Surrogate-model predictions

{"compound": "c-In2O3", "system": "scandium-for-indium substitution neighboring a sodium-for-indium substitution (Sc_{In}–Na_{In})", "method": "ML-HSE06", "E_bind (positive = bound) for (Na_{In}–Sc_{In})[-] formed from Na_{In}[-] + Sc_{In}[0] [eV]": 0.41}
{"compound": "CdTe", "space_group": "F-43m", "system": "N migration by the interstitial mechanism, zinc-blende, charge -1", "method": "estimated r2SCAN", "migration barrier [eV]": 0.92}
{"compound": "beta-Si3N4", "space_group": "P63/m", "system": "Na on Si's site next to interstitial H", "method": "estimated HSE06", "remark": "shallow levels aren't counted", "transition level ε(-/2-) measured from the VBM [eV]": 1.83}
{"compound": "wurtzite AlN", "system": "vanadium interstitial neighboring a vacant aluminum site", "method": "surrogate HSE06", "E_bind (positive = bound) for (Va_{Al}–vanadium_{i})[2+] formed from Va_{Al}[0] + vanadium_{i}[2+] [eV]": 4.62}